Formula, Symmetry, Functional, Estimated band gap [eV]
trigonal ordered NpNaTe0.5S0.5, P-3m1, ML-HSE06, 0.00